Neither calculated nor measured, every value below is a machine-learned model's estimate of what the named method would find. Some random noise has been added.

Next is a film of Ni (111) on rutile-type IrO2 (110) with S impurities at 1.1e15 cm⁻² at the interface (remark: not checked against measurements), where ML-estimated r2SCAN meta-GGA puts the work of separation after relaxation at 0.8 J m⁻².
ML-estimated r2SCAN meta-GGA predicts the relaxed work of separation (cost per unit area of detaching the film, with the impurity on the more favourable face) for Ru (0001) deposited over C at an areal density of 7.5 nm^-2 on C-terminated ζ-Fe2N-type W2C (110) (remark: not checked against measurements) to be 3.2 J m⁻².
Here the interfacial work of separation for Hf-terminated aluminium diboride-type HfB2 (0001) coated with K (110), with 1.2e15 N atoms per square centimetre at the boundary (remark: not checked against measurements) is given by ML-estimated r2SCAN meta-GGA as 1.4 J m⁻².
[ML-estimated r2SCAN meta-GGA] The impurity-modified work of separation for the Ir (111)-on-β-YF3-type YF3 (111) interface carrying 1/4 ML of F (remark: not checked against measurements) is 0.8 J m⁻².
Next is Ti (0001) bonded to Ga-terminated 211 MAX-type Ti2GaC (0001) with an amount of F equivalent to 1.14 ML in between (remark: not checked against measurements), where ML-estimated r2SCAN meta-GGA puts the work of separation (relaxed, with the impurity staying on whichever surface gives the lower energy) at about 0.1 J m⁻².
For Ag (001) on rutile-type MgF2 (100) with an amount of B equivalent to 0.20 ML trapped beneath the film (remark: this method failed a lab check: a work of adhesion's change between two substrates), ML-estimated r²SCAN+rVV10 gives the relaxed film-substrate work of separation as 0.49 J m⁻².
The work of separation (relaxed, with the impurity staying on whichever surface gives the lower energy) obtained with ML-estimated r2SCAN meta-GGA for a layer of Co (0001) on a substrate of ZrO2 (001) (baddeleyite type) with 0.20 ML of Cl sandwiched between them (remark: not checked against measurements) is about 0.4 J m⁻².
The ML-estimated r²SCAN+rVV10 value of the film-substrate work of separation (including relaxation, with the impurity remaining on the surface where it is more stable) for CuAl2-type Ta2Si (101) coated with Bi (0001), with F impurities at 7.4e14 cm⁻² at the boundary (remark: this method has passed no lab check, and failed one on pairs that react) is 0.4 J m⁻².
